Machine-learning estimates, not calculations

When the Gd$_{2}$BiO$_{2}$(001)/ErSb(100) interface is calculated with ML-r²SCAN+rVV10, the ideal work of separation (W$_{sep}$) is 1.7 J/m².
We ran ML-r²SCAN+rVV10 on the Nb$_{4}$O$_{5}$(201)/HfSe$_{2}$(0001) interface (remark: this method failed a lab check: work of separation) and found that its ideal work of separation (W$_{sep}$) is 0.7 J/m².
When the Zr$_{3}$AlN(010)/Ti$_{8}$C$_{5}$(01$\bar{1}$2) interface is calculated with ML-r²SCAN+rVV10, the ideal work of separation (W$_{sep}$) is 3.1 J/m².
We ran ML-r²SCAN+rVV10 on Sr(001) on Si3N4(0001) (β-silicon nitride structure) (remark: this method failed its lab check) and found that its separation work is 1.8 J/m².